Estimates, from a fitted model

We study Ba<sub>3</sub>Nb<sub>2</sub>O<sub>2</sub>(AsO<sub>4</sub>)<sub>4</sub>, whose ML-estimated Poisson's ratio is 0.27.

Similarly, the ML-estimated a-axis lattice constant of K<sub>2</sub>HgF<sub>4</sub> (potassium mercury fluoride) [I4/mmm] is 4.337 Å.

# ML-estimated lattice parameter a of YbSiRh (P-62m): 6.48 Å

The ML-estimated lattice thermal conductivity of CaBe<sub>2</sub>Sb<sub>2</sub> (calcium beryllium antimonide) is 10.5 W/mK.

Here we consider Sc<sub>0.96</sub>Al<sub>0.04</sub>NbO<sub>4</sub> (scandium aluminum niobium oxide), which has an ML-estimated fundamental gap of 4.91 eV.

The room-temperature ML-estimated mean atomic volume in AgTi2F7 is 13.41 Å³.

Subject: K<sub>2</sub>GeSi<sub>3</sub>O<sub>9</sub> ML-estimated atomic volume Ω
Hi, the value is 13.67 Å³/atom.

Parameter used for CeNiIn<sub>4.5</sub>P<sub>0.5</sub> (cerium nickel indium phosphide) [P4/mmm] — ML-estimated c lattice parameter: 9.86 Å

the Pt-Ru compound Pt<sub>0.93</sub>Ru<sub>0.07</sub> (P6<sub>3</sub>/mmc) has an ML-estimated lattice constant a of approximately 4.151 Å.

Quick answer: Yb<sub>0.21</sub>Ga<sub>0.79</sub>N (ytterbium gallium nitride) has a room-temperature ML-estimated bandgap of 3.04 eV.

Cs<sub>5</sub>SrGe<sub>2</sub>F<sub>15</sub> / ML-estimated bulk modulus B / 25.3 GPa

Typical value at room temperature, ML-estimated high-frequency dielectric constant of CuSe<sub>1.8</sub>Te<sub>0.2</sub>O<sub>5</sub>: 3.59